{"compound": "monoclinic Mg2Ga2TeIrO8", "space_group": "P2", "method": "ML-r2SCAN", "predicted least direct gap [eV]": 0.57}
{"compound": "cubic Cu2Ge3O8", "space_group": "P4332", "method": "ML-r2SCAN+U", "predicted least direct gap [eV]": 2.36}
{"compound": "monoclinic CsTaPS6", "space_group": "P21/c", "method": "ML-r2SCAN", "predicted least direct gap [eV]": 1.94}
{"compound": "orthorhombic As2CdSiTe2Se2", "space_group": "Fmm2", "method": "ML-HSE06", "predicted least direct gap [eV]": 1.25}
{"compound": "hexagonal InAl2N3", "space_group": "P61", "method": "ML-HSE06", "predicted least direct gap [eV]": 3.34}
{"compound": "trigonal NiSiTeO6", "space_group": "P-31c", "method": "ML-HSE06", "predicted least direct gap [eV]": 4.80}
{"compound": "hexagonal Ba5O(PO4)3", "space_group": "P63/m", "method": "ML-r2SCAN", "predicted least direct gap [eV]": 1.29}
{"compound": "triclinic Cs2LaDyB2O7", "space_group": "P-1", "method": "ML-r2SCAN", "remark": "4f levels left out", "predicted least direct gap [eV]": 4.53}
{"compound": "FrKNa2Se2", "space_group": "P4mm", "method": "ML-HSE06", "predicted least direct gap [eV]": 2.80}
{"compound": "monoclinic Ca3C3Te", "space_group": "Cc", "method": "ML-r2SCAN", "predicted least direct gap [eV]": 1.64}
{"compound": "Cs12Bi3Te6H4Br5", "space_group": "Pm", "method": "ML-HSE06", "predicted least direct gap [eV]": 2.52}
{"compound": "orthorhombic K3MgFeSn3", "space_group": "P212121", "method": "ML-HSEsol", "predicted least direct gap [eV]": 1.07}
{"compound": "triclinic BaLaHgNbO6", "space_group": "P1", "method": "ML-r2SCAN", "predicted least direct gap [eV]": 2.90}
{"compound": "LiCaTaAuO7", "space_group": "P-1", "method": "ML-r2SCAN", "predicted least direct gap [eV]": 1.00}
{"compound": "cubic BaSrInNbO6", "space_group": "F-43m", "method": "ML-HSE06", "predicted least direct gap [eV]": 5.27}
{"compound": "rhombohedral Zr4BiN7", "space_group": "R-3m", "method": "ML-HSE06", "predicted least direct gap [eV]": 1.51}